Estimated by a model fitted to DFT

At the ML-estimated DFT-HSE06 level, In on Hf's site next to interstitial Ni in HfO2 (space group Pca21) (remark: shallow levels aren't counted) shows a (-/3-) transition level above the valence band of 5.46 eV.